Output of a DFT surrogate for possibly hypothetical materials.

ML-DFT (r2SCAN) predicts that neutral V_Ti in zirconium titanium nitride (ZrTi4N2) [#166] (at the Ti-rich extreme) has a formation energy of 2.78 eV.
ML-r2SCAN+rVV10 with HSE06 band edges predicts that the CaCN2(01-12) [R-3m]/Pb2ZrTiO6(110) [I4mm] [perovskite (100)] interface has a valence band discontinuity ΔEv (positive if higher in CaCN2) of 0.30 eV.